- BaLa2ZrN4 (Cmcm): ML-r²SCAN hole mass 1.54 m_e
- monoclinic InO9Sb3 (P2_1/m): ML-r²SCAN hole mass 4.8 m_e
- monoclinic NaO6OsY2 (P2_1/c): ML-r²SCAN hole mass 5.1 m_e
- ThGeC6 (P63mc): ML-r²SCAN hole mass 1.40 m_e
- orthorhombic InO8RbS2 (Pmm2): ML-r²SCAN hole mass 5.3 m_e
- monoclinic AsS3Sb (P2_1/m): ML-r²SCAN+rVV10 hole mass 0.74 m_e
- monoclinic NiO5SrU (C2/c): ML-r²SCAN hole mass 3.10 m_e
- monoclinic Ge3La2P6U (C2/m): ML-r²SCAN+rVV10 hole mass 1.00 m_e
- monoclinic I3OTa (P2_1/m): ML-r²SCAN+rVV10 hole mass 1.15 m_e
- trigonal Al14BiF35O9Po2 (P3m1): ML-r²SCAN hole mass 8.8 m_e
- orthorhombic AlCsRbSi2Tl (Fdd2): ML-r²SCAN+rVV10 hole mass 0.81 m_e
- monoclinic C4H5BiN2O7S (P2_1/c): ML-r²SCAN+rVV10 hole mass 2.98 m_e
- monoclinic GeMgO5Si (P2_1/m): ML-r²SCAN+U hole mass 3.7 m_e
- monoclinic InO5RbSr2Tl2 (Pm): ML-r²SCAN hole mass 1.31 m_e
- orthorhombic AgBaPuTe3 (Cmcm): ML-r²SCAN+rVV10 hole mass 0.75 m_e
- monoclinic ordered Cs1.5Li0.5HgF5 (Cc): ML-r²SCAN hole mass 9.8 m_e
- trigonal Br6LiRbZr (P-31c): ML-r²SCAN+rVV10 hole mass 9.2 m_e
- Sr4Zr3IrO12 (P4/m): ML-r²SCAN hole mass 4.2 m_e
- monoclinic InMo3Re3Se2Te6 (P2/m): ML-r²SCAN+rVV10 hole mass 1.05 m_e
- monoclinic Ca4FeO17Sc7 (P2_1): ML-r²SCAN hole mass 8.2 m_e
- triclinic AsO6Sb3 (P-1): ML-r²SCAN+rVV10 hole mass 2.49 m_e
- orthorhombic CdCs3I4NO3 (Pnma): ML-r²SCAN+rVV10 hole mass 3.8 m_e
- KRb16Li7Br24 (Pc): ML-r²SCAN+rVV10 hole mass 7.7 m_e
- monoclinic CdO7P2Rb2 (P2_1/c): ML-r²SCAN hole mass 8.8 m_e
- monoclinic Ba3Cs4PuS2Se5 (P2_1/c): ML-r²SCAN+rVV10 hole mass 3.08 m_e
- rhombohedral O3RbSb (R-3): ML-r²SCAN+rVV10, averaged at 300 K mean hole mass 8.5 mₑ
- rhombohedral AgMg2O6Ru (R3): ML-r²SCAN+U hole mass 2.86 m_e
- hexagonal CdClHS (P6_3mc): ML-r²SCAN+rVV10 hole mass 1.94 m_e
- rhombohedral AgF28In8K3 (R-3m): ML-r²SCAN+U hole mass 37 m_e
- Ba7As4O (C2/m): ML-r²SCAN+rVV10 hole mass 1.88 m_e
- AsSr2F3 (P1): ML-r²SCAN+rVV10 hole mass 1.51 m_e
- rhombohedral La3PdRb3Se8 (R-3m): ML-r²SCAN+rVV10 hole mass 1.59 m_e